Machine-learning estimates, not calculations

[ML-predicted HSE06] HfO2 (Pca21), interstitial Ni beside La at a Hf site: energy lowering upon pairing, La_Hf(-1) + Ni_i(-2) → La_Hf–Ni_i(-3) = 0.27 eV
[estimated HSE06] 4H-SiC (P6_3mc), substitutional vanadium impurity at the Si site complexed with a substitutional Ga impurity at the Si site: complex binding energy for Ga_Si′ + vanadium_Si^{•} → (Ga_Si-vanadium_Si)^{×} (energy released on pairing) = 0.61 eV